Surrogate-model predictions

{"formula": "cubic PbTiO₃(110) on a DyCl₃(001) substrate", "xc": "surrogate r2SCAN+rVV10", "work of interfacial separation [J/m^2]": 0.48}
{"formula": "Ir(001)/δ-MoN-type MoN(101̄1) interface", "xc": "surrogate r2SCAN+rVV10", "remark": "this method has passed no lab check, and failed one on pairs that react", "work of separation (WoS) [J/m^2]": 4.57}
{"formula": "ZrTe₂(0001) on a cubic C(100) substrate", "xc": "surrogate r2SCAN+rVV10", "remark": "this method failed a lab check: work of separation", "work of interfacial separation [J/m^2]": 0.62}
{"formula": "FeNi(001) on a Ni₃Si(110) substrate", "xc": "surrogate r2SCAN+rVV10", "work of interfacial separation [J/m^2]": 4.91}
{"formula": "RuO₂(100) on a CaF₂(110) substrate", "xc": "surrogate r2SCAN+rVV10", "remark": "this method failed a lab check: work of separation", "work of interfacial separation [J/m^2]": 0.73}
{"formula": "Cmce BaB2Se6(001) on Fm-3m KH(110)", "xc": "surrogate r2SCAN+rVV10", "work of interfacial separation [J/m^2]": 0.26}
{"formula": "Ir(111)/C40-type NbSi₂(0001) interface", "xc": "surrogate r2SCAN+rVV10", "remark": "this method has passed no lab check, and failed one on pairs that react", "work of separation (WoS) [J/m^2]": 4.84}
{"formula": "Mn₂Au(110) on a TiO(001) substrate", "xc": "surrogate r2SCAN+rVV10", "work of interfacial separation [J/m^2]": 2.17}
{"formula": "MgAu(110) on a Nb₅B₆(010) substrate", "xc": "surrogate r2SCAN+rVV10", "work of interfacial separation [J/m^2]": 2.95}
{"formula": "Na(110) on a fcc Co(110) substrate", "xc": "surrogate r2SCAN+rVV10", "work of interfacial separation [J/m^2]": 1.41}
{"formula": "PbCl₂(001) on a CdCl₂(0001) substrate", "xc": "surrogate r2SCAN+rVV10", "work of interfacial separation [J/m^2]": 0.21}
{"formula": "YbHg(110) on an InGaSb₂(100) [zincblende (110)] substrate", "xc": "surrogate r2SCAN+rVV10", "remark": "this method failed a lab check: work of separation", "work of interfacial separation [J/m^2]": 1.51}
{"formula": "Pnma HfSi(001) on Cmcm Nb2B3(010)", "xc": "surrogate r2SCAN+rVV10", "work of interfacial separation [J/m^2]": 3.7}
{"formula": "P6/mmm CoSn(20-21) on Fm-3m Cu(111)", "xc": "surrogate r2SCAN+rVV10", "work of interfacial separation [J/m^2]": 2.57}
{"formula": "tetragonal HfO₂(101) on a ZnO(0001)B substrate", "xc": "surrogate r2SCAN+rVV10", "work of interfacial separation [J/m^2]": 2.42}
{"formula": "NdGaO₃(100) on a HfO₂(010) (Pbca) substrate", "xc": "surrogate r2SCAN+rVV10", "work of interfacial separation [J/m^2]": 2.63}
{"formula": "Rh₂P(111) on an InVO₄(010) substrate", "xc": "surrogate r2SCAN+rVV10", "remark": "this method failed a lab check: work of separation", "work of interfacial separation [J/m^2]": 1.02}
{"formula": "HoHg(111) on a SrAg₅(0001) substrate", "xc": "surrogate r2SCAN+rVV10", "work of interfacial separation [J/m^2]": 2.1}
{"formula": "HfSi(001) on a Ta₆S(001) substrate", "xc": "surrogate r2SCAN+rVV10", "work of interfacial separation [J/m^2]": 3.93}
{"formula": "I4/mmm WSi2(110) on P63/mcm Hf5Al3N(0001)", "xc": "surrogate r2SCAN+rVV10", "work of interfacial separation [J/m^2]": 3.84}
{"formula": "Al(001)/zircon-type ZrSiO₄(100) interface", "xc": "surrogate r2SCAN+rVV10", "remark": "this method failed a lab check: a work of adhesion's change between two substrates", "work of separation (WoS) [J/m^2]": 1.02}
{"formula": "Pmn21 WTe2(001) on I4/mmm Pt2Si(101)", "xc": "surrogate r2SCAN+rVV10", "work of interfacial separation [J/m^2]": 0.87}
{"formula": "Pm-3n Mo3Ge(111) on P-3m1 Pd3P2S8(0001)", "xc": "surrogate r2SCAN+rVV10", "remark": "this method failed a lab check: work of separation", "work of interfacial separation [J/m^2]": 2.49}
{"formula": "BeSiN₂(010) on a GaBO₃(101̄1) substrate", "xc": "surrogate r2SCAN+rVV10", "work of interfacial separation [J/m^2]": 2.19}